Machine-learning estimates, not calculations

* Pnma PdGe(011)/I-42d MgSiAs2(100): estimated r2SCAN+rVV10 (remark: this method failed a lab check: work of separation) work of separation 1.52 J/m²
* P6_3/mmc CuS(0001)/P6/mmm YCu5(0001): estimated r2SCAN+rVV10 work of separation 2.5 J/m²
* P6_3/mmc Nb2GaC(10-10)/P6_3/mmc Zn(10-10): estimated r2SCAN+rVV10 work of separation 2.05 J/m²
* Pm-3n Nb3Pt(111)/P6_3/mmc Sr(0001): estimated r2SCAN+rVV10 work of separation 2.35 J/m²
* P-6m2 NbN(10-11)/Pnma MgB4(100): estimated r2SCAN+rVV10 (remark: this method failed a lab check: work of separation) work of separation 2.96 J/m²
* I4/mmm Ba4Sb2O(101)/P2_1/m In6S7(001): estimated r2SCAN+rVV10 work of separation 0.89 J/m²
* Pmc21 AlGaN2(110) [wurtzite (10-10)] on Pmn21 Cu3PSe4(110): estimated r2SCAN+rVV10 work of separation 0.85 J/m²
* Fm-3m HfO2(110)/Cmc2_1 Zn2PN3(100): estimated r2SCAN+rVV10 work of separation 1.67 J/m²
* R-3m CuInO2(11-20)/F-43m VFeSb(100): estimated r2SCAN+rVV10 work of separation 1.89 J/m²
* P6_3/mcm Zr5Si3(10-10)/P4/nmm SrTiN2(001): estimated r2SCAN+rVV10 (remark: this method failed a lab check: work of separation) work of separation 1.84 J/m²
* P4mm BaTiO3(210)/P3_121 GaPO4(10-10): estimated r2SCAN+rVV10 work of separation 0.86 J/m²
* P6/mmm BaAg5(11-21)/P6_3/mmc Ru(0001): estimated r2SCAN+rVV10 work of separation 2.56 J/m²
* Sr-ended SrZrO3(010) (orthorhombic perovskite structure) covered by Re(0001): estimated r2SCAN+rVV10 (remark: this method failed a lab check: a work of adhesion's change between two substrates) work of separation 0.99 J/m²
* P63/mmc AlTi4N3(0001) on P63/mmc Ta3AlC2(0001): estimated r2SCAN+rVV10 work of separation 5.85 J/m²
* TiO2(001) (anatase structure) covered by NiAl(110): estimated r2SCAN+rVV10 (remark: this method failed a lab check: a work of adhesion's change between two substrates) work of separation 1.2 J/m²
* Fm-3m NdTe(100) on Pm-3m NdCd(100): estimated r2SCAN+rVV10 work of separation 1.52 J/m²
* P-6m2 ZrTe(10-10)/Fm-3m Tl2PtCl6(110): estimated r2SCAN+rVV10 (remark: this method failed a lab check: work of separation) work of separation 0.24 J/m²
* I4/mcm Ta5Si3(110)/I4/mmm TiAl3(101): estimated r2SCAN+rVV10 work of separation 4.53 J/m²
* Fm-3m LiI(111) on P43212 ZnP2(001): estimated r2SCAN+rVV10 work of separation 0.4 J/m²
* Pm-3m HoRh(100) on Pn-3m SiC2N4(100): estimated r2SCAN+rVV10 (remark: this method failed a lab check: work of separation) work of separation 2.27 J/m²
* P4/mbm Ta3B2(110)/P6_3/mmc Pm(0001): estimated r2SCAN+rVV10 work of separation 3.54 J/m²
* YPO4(100) (zircon structure) covered by In(101): estimated r2SCAN+rVV10 (remark: this method failed a lab check: a work of adhesion's change between two substrates) work of separation 0.47 J/m²
* Fm-3m BaTe(100)/Pm-3m CsPbCl3(100): estimated r2SCAN+rVV10 work of separation 0.47 J/m²
* Pm-3m NdZn(110)/R-3m PdCoO2(0001): estimated r2SCAN+rVV10 work of separation 4.48 J/m²